Neural-network predictions for materials that may not exist (not calculations).

Calculations on cubic Rb<sub>3</sub>Tl<sub>4</sub>Cd<sub>2</sub>AuO<sub>5</sub> in Pm-3m with ML-r²SCAN+rVV10 (remark: without LO-TO splitting) yield a highest optical phonon frequency at Γ of 511 cm-1.

With ML-r²SCAN+rVV10, we obtain for rhombohedral CoP<sub>2</sub>O<sub>6</sub> in R3 (remark: without LO-TO splitting) a highest optical phonon frequency at Γ of 1247 cm-1.

Calculations on tetragonal Ba<sub>3</sub>Sc<sub>2</sub>O<sub>5</sub>Se in P4/mmm with ML-DFT (r2SCAN) (remark: without LO-TO splitting) yield a highest optical phonon frequency at Γ of 720 cm-1.

With ML-r²SCAN+rVV10, we obtain for monoclinic CsNi<sub>2</sub>I<sub>5</sub> (cesium nickel iodide) in P2/m (remark: without LO-TO splitting) a highest optical phonon frequency at Γ of 208 cm-1.

With ML-r²SCAN+rVV10, we obtain for monoclinic Ba<sub>2</sub>B<sub>4</sub>Se<sub>13</sub> in P2<sub>1</sub>/c (remark: without LO-TO splitting) a highest optical phonon frequency at Γ of 663 cm-1.

With ML-DFT (r2SCAN), we obtain for CaTa6Zn2O18 in P-1 (remark: without LO-TO splitting) a highest optical phonon frequency at Γ of 910 cm-1.

With ML-DFT (r2SCAN), we obtain for orthorhombic La<sub>3</sub>CrO<sub>6</sub> (lanthanum chromium oxide) in Cmc2<sub>1</sub> (remark: without LO-TO splitting) a highest optical phonon frequency at Γ of 645 cm-1.

Calculations on monoclinic Sr<sub>5</sub>Ca<sub>2</sub>Cd<sub>2</sub>As<sub>2</sub>P<sub>16</sub> in C2/m with ML-DFT (r2SCAN) (remark: without LO-TO splitting) yield a highest optical phonon frequency at Γ of 449 cm-1.

With ML-r²SCAN+U+rVV10, we obtain for monoclinic KCuCl<sub>3</sub> (potassium copper chloride) in P2<sub>1</sub>/c (remark: without LO-TO splitting) a highest optical phonon frequency at Γ of 324 cm-1.

Calculations on tetragonal BaSb<sub>2</sub>O<sub>6</sub> in I4/m with ML-PBEsol+U (remark: without LO-TO splitting) yield a highest optical phonon frequency at Γ of 718 cm-1.

With ML-DFT (r2SCAN), we obtain for tetragonal Nb-Pd compound NbPd<sub>3</sub> in I4/mmm (remark: without LO-TO splitting) a highest optical phonon frequency at Γ of 196 cm-1.

Calculations on tetragonal BaGeP<sub>2</sub> in P4<sub>1</sub>2<sub>1</sub>2 with ML-DFT (r2SCAN) (remark: without LO-TO splitting) yield a highest optical phonon frequency at Γ of 391 cm-1.